Estimates for ideal, clean interfaces

ML-predicted r²SCAN+rVV10 run on Nb3B4(001) (Immm) grown on NiS(10-11) (R3m) finished: ideal work of separation (W_sep) = 3.47 J/m²
ML-predicted r²SCAN+rVV10 run on Ho(0001) (P63/mmc) grown on Tm(10-11) (P63/mmc) finished: ideal work of separation (W_sep) = 2.36 J/m²
ML-predicted r²SCAN+rVV10 run on NbP(001) (I41md) grown on Ni(111) (Fm-3m) finished: ideal work of separation (W_sep) = 4.56 J/m²
ML-predicted r²SCAN+rVV10 run on P213 ZrOS(100) on F-43m CdS(100) finished: ideal work of separation (W_sep) = 2.06 J/m²
ML-predicted r²SCAN+rVV10 run on BiTaO4(010) (Pnna) grown on ZnGa2O4(111) (Fd-3m) finished: ideal work of separation (W_sep) = 2.01 J/m²
ML-predicted r²SCAN+rVV10 run on Cmcm ScGe(010) on I222 Ag2BaSnS4(100) (remark: this method failed a lab check: work of separation) finished: ideal work of separation (W_sep) = 1.29 J/m²
ML-predicted r²SCAN+rVV10 run on V(110) on C(001) (diamond type) (remark: this method failed its lab check) finished: separation work = 5.22 J/m²
ML-predicted r²SCAN+rVV10 run on Ir(111) (Fm-3m) grown on Zr2Si(211) (I4/mcm) finished: ideal work of separation (W_sep) = 5.16 J/m²